Compound; Space group; Case; Method; Remark; Result
BaSn2Pb2S11; No. 56; -; ML-r²SCAN+rVV10; -; electron band mass 0.67 mₑ
(100)-oriented BaTb2Se4 surface; No. 62; -; ML-DFT (r2SCAN); 4f levels left out; E_vac − E_VBM 4.61 eV
ordered Sb2Se0.75S2.25; No. 2; F in an interstitial position (F(i)); an ML model of the study of a defect (r²SCAN+rVV10, against HSE06's band edges); further charges may be stable; ΔEf of the defect at midgap under optimal growth conditions for its formation 0.52 eV
(111)-oriented FrAgS surface; No. 63; -; ML-r²SCAN+rVV10; -; specific surface energy 0.33 J/m2
HgZnTe (Hg fraction 0.3125)/AlAsSb (Sb fraction 0.875) interface, (110) orientation, at the in-plane lattice constant of GaSb; -; -; ML-HSE06 + SOC; this method failed a lab check; CBO (AlAs0.125Sb0.875 − Hg0.3125Zn0.6875Te) 0.42 eV
VSi28C3; I-43m; -; ML-DFT (r2SCAN); -; ωp 1.19 eV
GeSn2O5; No. 59; -; ML-DFT (r2SCAN); -; ε(0) 12.7
HgBe4Se5; No. 119; -; ML-DFT (r2SCAN); -; modulus of elasticity in shear 39.0 GPa
monoclinic ZrO2 (11-1) on cubic ZnS (110); -; -; ML-r²SCAN+rVV10 with HSE06 band edges; -; VBO (ZrO2 − ZnS) -1.68 eV
(001)-oriented Y3Ir2Au surface; No. 123; -; ML-DFT (r2SCAN); -; E_vac − EF 4.17 eV
Ca2Ti2SbAs; P4/nmm; -; ML-DFT (r2SCAN); -; resistivity ρ at 300 K 54 μΩ cm
crystalline Mo3TaC4 on amorphous HfSiO4 with 7 O/nm² between them; -; -; ML-DFT (r2SCAN); "a learned potential made the glass; this method failed a lab check"; EWF 4.73 eV
amorphous Ir71Y29 oxide; -; -; ML-r²SCAN+rVV10; a learned potential made the glass; formation energy E_f -2.08 eV atom⁻¹
CaNiSn2O6; C2/c; -; ML-DFT (r2SCAN); -; high-frequency dielectric constant 3.94
hexagonal ZnO (11-20) on tetragonal ZnSiAs2 (100); -; -; ML-r²SCAN+rVV10 with HSE06 band edges; -; VBO (ZnO − ZnSiAs2) -1.88 eV
cubic Y2O3 (110)/monoclinic As2Se3 (010) interface; -; -; ML-r²SCAN+rVV10; this method failed a lab check; interfacial work of separation 0.53 J/m2